Predictions of a model fitted to DFT (not simulated directly)

[ML-r²SCAN+rVV10] ScF₃(110) [Pm3̄m] on a Nd₂O₂Se(011̄1) [P3̄m1] substrate (remark: this method failed a lab check): ideal work of separation (W_sep) = 1.09 J m⁻²
[ML-r²SCAN+rVV10] I41/amd HfSiO4(110) on Fm-3m SrO(100), fit 2 (remark: this method failed a lab check): ideal work of separation (W_sep) = 0.73 J m⁻²